These calculated values have been blurred a little, so none is exact.

Here the hole barrier for an Y/GaP(110) Schottky junction (remark: this method failed a lab check: a barrier's change between two contacts on one III–V crystal; this method failed a lab check: a barrier's change between two nitrides or other such compounds on Si or Ge) is given by approximate r2SCAN with HSE06 band edges as 1.47 eV.
The hole barrier obtained with approximate r2SCAN with HSE06 band edges for an Yb/α-Ga2O3(11-20) Schottky junction (remark: this method failed its lab check) is about 4.64 eV.
For a BePd/4H-SiC(000-1) Schottky junction (remark: this method failed its lab check), the approximate r2SCAN with HSE06 band edges hole barrier is about 1.68 eV.
Checked the approximate r2SCAN with HSE06 band edges hole barrier for HfSi2 on 4H-SiC(000-1) (remark: this method failed its lab check) and got about 1.35 eV.
We report the approximate r2SCAN+rVV10 with HSE06 band edges hole barrier for D019 Ti3Al(0001) deposited on tetragonal BaCu2O2(100) (remark: this method failed a lab check: a barrier's change between two metals on one substrate) as 2.11 eV.
The predicted hole barrier for a Ni3B/AlGaN2(000-1) Schottky junction (remark: this method failed its lab check), using approximate r2SCAN with HSE06 band edges, is 1.68 eV.
Turning to the HfSiS/single-layer MoTe2 junction (remark: this method failed a lab check: a barrier's change between two contacts, against spectra), the approximate r2SCAN+rVV10 with HSE06 band edges hole barrier amounts to about 0.55 eV.
The hole barrier that approximate r2SCAN with HSE06 band edges assigns to a Fe3Si/ZnO(10-10) Schottky junction (remark: this method failed its lab check) is about 2.08 eV.
The approximate r2SCAN+rVV10 with HSE06 band edges hole barrier for P63/mcm Ti5Si3(0001) on P63/mmc GaSe(0001) (remark: this method failed a lab check: a barrier's change between two metals on one substrate) is 0.72 eV.
Here the hole barrier for a HfPd3/c-BN(001) Schottky junction (remark: this method failed its lab check) is given by approximate r2SCAN with HSE06 band edges as 2.15 eV.
In the approximate r2SCAN+rVV10 with HSE06 band edges description of ζ-Fe2N-type V2C(010) deposited on rhombohedral MgAl2Se4(0001) (remark: this method failed a lab check: a barrier's change between two metals on one substrate), the hole barrier is about 2.3 eV.
The approximate r2SCAN with HSE06 band edges prediction for the hole barrier of VN on Ge(001) (remark: this method failed its lab check) is about -0.04 eV.
For amorphous Ti1O1.71N0.19 on InAs (remark: a learned potential made the glass; this method failed its lab check), approximate r2SCAN with hybrid band edges gives the hole barrier as about 2.20 eV.
Our approximate r2SCAN+rVV10 with HSE06 band edges estimate of the hole barrier for Cmcm Fe3Al2Si4(001) on Pnma MoO3(100) (remark: this method failed a lab check: a barrier's change between two metals on one substrate) is about 3.05 eV.
